Estimated by a model fitted to DFT

{"formula": "Ir(111) bonded to Sr-terminated SrZrO3(101)", "xc": "estimated r²SCAN+rVV10", "remark": "this method failed a lab check: a work of adhesion's change between two substrates", "interfacial work of separation [J m⁻²]": 1.08}
{"formula": "Fm-3m Ir(100) on Cmcm HfGe2(010)", "xc": "estimated r²SCAN+rVV10", "interfacial work of separation [J m⁻²]": 5.33}
{"formula": "V3B2(100) [P4/mbm]/ZnGa2O4(100) [Fd-3m] stack", "xc": "estimated r²SCAN+rVV10", "remark": "this method failed a lab check: work of separation", "interfacial work of separation [J m⁻²]": 4.11}
{"formula": "TbZn(110) [Pm-3m]/NiGe(101) [Pnma] stack", "xc": "estimated r²SCAN+rVV10", "interfacial work of separation [J m⁻²]": 2.9}
{"formula": "InSb(110) [F-43m]/CaZrO3(001) [Pnma] stack", "xc": "estimated r²SCAN+rVV10", "interfacial work of separation [J m⁻²]": 0.55}
{"formula": "PdCoO2(01-12) [R-3m]/InGaAs2(001) [P-4m2] [zincblende (100)] stack", "xc": "estimated r²SCAN+rVV10", "remark": "this method failed a lab check: work of separation", "interfacial work of separation [J m⁻²]": 1.14}
{"formula": "PdAs2(111) [Pa-3]/TiRu(111) [Pm-3m] stack", "xc": "estimated r²SCAN+rVV10", "interfacial work of separation [J m⁻²]": 4.24}
{"formula": "Au(111) bonded to Ta2C(01−12)", "xc": "estimated r²SCAN+rVV10", "remark": "this method has passed no lab check, and failed one on pairs that react", "interfacial work of separation [J m⁻²]": 3.4}
{"formula": "Au(111) bonded to LaInO3(001)", "xc": "estimated r²SCAN+rVV10", "remark": "this method failed a lab check: a work of adhesion's change between two substrates", "interfacial work of separation [J m⁻²]": 0.92}
{"formula": "AuSn(10-10) [P63/mmc]/AlInN2(110) [Pmc21] [wurtzite (10-10)] stack", "xc": "estimated r²SCAN+rVV10", "remark": "this method failed a lab check: work of separation", "interfacial work of separation [J m⁻²]": 1.61}
{"formula": "Ni3P(100) [I-4]/MnGa(001) [P4/mmm] stack", "xc": "estimated r²SCAN+rVV10", "interfacial work of separation [J m⁻²]": 3.83}
{"formula": "LaPb3(110) [Pm-3m]/Mo3Ga(110) [Pm-3n] stack", "xc": "estimated r²SCAN+rVV10", "interfacial work of separation [J m⁻²]": 3.05}
{"formula": "CuZn(110) bonded to B-terminated ScB2(11−21)", "xc": "estimated r²SCAN+rVV10", "remark": "this method has passed no lab check, and failed one on pairs that react", "interfacial work of separation [J m⁻²]": 3.2}
{"formula": "Fm-3m NiSi2(110) on Fm-3m Na2O(110)", "xc": "estimated r²SCAN+rVV10", "remark": "this method failed a lab check: work of separation", "interfacial work of separation [J m⁻²]": 1.81}
{"formula": "Zr(0001) bonded to rock salt-type TaN(110)", "xc": "estimated r²SCAN+rVV10", "remark": "this method has passed no lab check, and failed one on pairs that react", "interfacial work of separation [J m⁻²]": 4.33}
{"formula": "Nb4AlC3(0001) [P63/mmc]/InP(111)A [F-43m] stack", "xc": "estimated r²SCAN+rVV10", "remark": "this method failed a lab check: work of separation", "interfacial work of separation [J m⁻²]": 3.06}